# Neural-network predictions for real and hypothetical materials (not first-principles results)

When amorphous Si66B24La10 oxide is calculated with ML-r2SCAN+rVV10 (remark: a learned potential made the glass), the ΔEf is -3.0 eV atom⁻¹.

When a-Si₀.₅₉Ta₀.₃₂Ti₀.₀₉O₂.₁₆ is calculated with ML-r2SCAN+rVV10 (remark: a learned potential made the glass), the ΔEf is -3.0 eV atom⁻¹.

When amorphous Sn52Hf36Al12 oxide is calculated with ML-r2SCAN+rVV10 (remark: a learned potential made the glass), the ΔEf is -2.6 eV atom⁻¹.

We ran ML-r2SCAN+rVV10 on amorphous Si83Mg17 oxynitride with 16% N (remark: a learned potential made the glass) and found that its ΔEf is -2.6 eV atom⁻¹.